Estimates for ideal, clean interfaces

Cmcm ZrSi(010) on P63/mmc Dy(10-10); estimated r²SCAN+rVV10; work of separation (WoS) 2.69 J/m^2
CuPd (110)/YSi (010) (CrB structure) interface; estimated r²SCAN+rVV10 (remark: this method has passed no lab check, and failed one on pairs that react); interfacial cleavage energy 3.16 J/m^2
I4/mmm NbPd3(112) on Fd-3m MgCu2(111); estimated r²SCAN+rVV10; work of separation (WoS) 3.61 J/m^2
NiGe (001) with a Cu (110) overlayer; estimated r²SCAN+rVV10; work of separation (WoS) 3.01 J/m^2